Approximate values from a learned model (not calculations).

Calculations on Cu3SiTe [P2_1] with ML-r2SCAN+rVV10 yield a predicted band gap of 0.00 eV.
With ML-r2SCAN+rVV10, we obtain for TaNi2TeSe2 [P21/m] a predicted band gap of 0.00 eV.
With ML-r2SCAN+rVV10, we obtain for RuTaGe [Pmma] a predicted band gap of 0.00 eV.
Calculations on Al6PtPd2 [Immm] with ML-r²SCAN yield a predicted band gap of 0.00 eV.
With ML-r²SCAN, we obtain for Au10Ag2ZnAl9Sr2 [P-4m2] a predicted band gap of 0.00 eV.
With ML-r2SCAN+rVV10, we obtain for Bi4Ru [Fddd] a predicted band gap of 0.00 eV.
Calculations on Sr4Ni4RuO28P7 [P1] with ML-r2SCAN+U yield a predicted band gap of 1.03 eV.
With ML-r²SCAN, we obtain for TiCrAgSe4 [Cm] a predicted band gap of 0.25 eV.
Calculations on La2Sr3As2Te [Cm] with ML-r2SCAN+rVV10 yield a predicted band gap of 0.00 eV.
Calculations on RhScCuO4 [Imma] with ML-r²SCAN yield a predicted band gap of 0.00 eV.
With ML-r2SCAN0, we obtain for Ba3Sr6Ca2Nb2Rh3O25 [P21/c] a predicted band gap of 2.02 eV.
Calculations on CoFeCa2Ge2 [P-4m2] with ML-r2SCAN+rVV10 yield a predicted band gap of 0.00 eV.
With ML-r²SCAN, we obtain for RaNbAg3TeO9 [Cmc21] a predicted band gap of 0.63 eV.
With ML-r²SCAN, we obtain for PrOs2Al [Pmma] (remark: 4f levels left out) a predicted band gap of 0.00 eV.
With ML-r²SCAN, we obtain for Zn4CoHf [F-43m] a predicted band gap of 0.00 eV.
Calculations on CuTeSe [Pnma] with ML-r2SCAN+rVV10 yield a predicted band gap of 0.00 eV.
With ML-r2SCAN+rVV10, we obtain for SnZrBi2S6 [Cmc2_1] a predicted band gap of 1.18 eV.
With ML-r2SCAN+rVV10, we obtain for Al5As3TeS2 [C2/m] a predicted band gap of 1.69 eV.
Calculations on NbSr5N5 [C2/m] with ML-r²SCAN yield a predicted band gap of 0.54 eV.
With ML-r2SCAN+U, we obtain for Mo8Zr7TiO32 [I-42m] a predicted band gap of 1.82 eV.
Calculations on Al2TiO5 [Pbam] with ML-r²SCAN yield a predicted band gap of 2.88 eV.
With ML-r²SCAN, we obtain for Ga3AuLa4 [Pmm2] a predicted band gap of 0.00 eV.
Calculations on Pd8MgBaB2 [P6/mmm] with ML-r²SCAN yield a predicted band gap of 0.00 eV.
With ML-r²SCAN, we obtain for CaAu2Zn [Pnma] a predicted band gap of 0.00 eV.
With ML-r2SCAN+U, we obtain for CuNa3F6 [R-3] a predicted band gap of 2.62 eV.
With ML-r2SCAN+U, we obtain for CeKP4O12 [P2_1/c] a predicted band gap of 2.07 eV.
With ML-r²SCAN, we obtain for AgRhF4 [C2/c] a predicted band gap of 1.31 eV.
Calculations on Al5Rh2Sr [Immm] with ML-r²SCAN yield a predicted band gap of 0.00 eV.
With ML-r²SCAN, we obtain for La5C4N [Immm] a predicted band gap of 0.00 eV.
Calculations on Ge7AuTe5 [Cmcm] with ML-r²SCAN yield a predicted band gap of 0.00 eV.
Calculations on FeH6C2Te2O6 [Pmn2_1] with ML-r²SCAN yield a predicted band gap of 0.78 eV.
Calculations on SrH2Te2O8 [P2_1/c] with ML-r²SCAN yield a predicted band gap of 3.04 eV.